Machine-learning estimates, not calculations

Q: What does estimated r2SCAN+rVV10 give for Fm-3m K2S(111) on P-3m1 Mg3Sb2(0001)?
A: The interfacial work of separation is 0.8 J/m^2.

Task: estimate the estimated r2SCAN+rVV10 result for I4/mmm VNi3(101) on Cmcm Ta3N5(001) (remark: this method failed a lab check: work of separation).
Answer: interfacial work of separation 3.6 J/m^2

Task: estimate the estimated r2SCAN+rVV10 result for cubic TiIr₃(110)/tetragonal TiAl₃(112).
Answer: interfacial work of separation 4.9 J/m^2

Q: What does estimated r2SCAN+rVV10 give for orthorhombic Ir₃Si₄(100)/defect chalcopyrite ZnAl₂Se₄(100) (remark: this method failed a lab check: work of separation)?
A: The interfacial work of separation is 1.1 J/m^2.

Task: estimate the estimated r2SCAN+rVV10 result for RuAl(110)/O-terminated PtCoO₂(011̄1) (delafossite structure) (remark: this method has passed no lab check, and failed one on pairs that react).
Answer: interfacial work of separation 2.9 J/m^2

Q: What does estimated r2SCAN+rVV10 give for bcc W(110)/fcc Ag(100)?
A: The interfacial work of separation is 3.1 J/m^2.

Q: What does estimated r2SCAN+rVV10 give for bcc Na(110)/hexagonal MnSb(101̄1)?
A: The interfacial work of separation is 1.3 J/m^2.

Task: estimate the estimated r2SCAN+rVV10 result for hexagonal GaN(101̄0)/orthorhombic Sr₂Ge(001).
Answer: interfacial work of separation 1.4 J/m^2

Q: What does estimated r2SCAN+rVV10 give for I4/mcm Ba3SiO5(112) on Cmcm Ta3N5(001)?
A: The interfacial work of separation is 1.3 J/m^2.

Task: estimate the estimated r2SCAN+rVV10 result for CuPd(110) on TiSi-ended Ti5Si3(10−11) (Mn5Si3 structure) (remark: this method has passed no lab check, and failed one on pairs that react).
Answer: interfacial work of separation 3.8 J/m^2

Task: estimate the estimated r2SCAN+rVV10 result for P-31c Ti3O(0001) on R-3c CaCO3(0001) (remark: this method failed a lab check: work of separation).
Answer: interfacial work of separation 1.8 J/m^2

Q: What does estimated r2SCAN+rVV10 give for tetragonal YB₄(001)/monoclinic Nb₂Se₃(101̄)?
A: The interfacial work of separation is 1.8 J/m^2.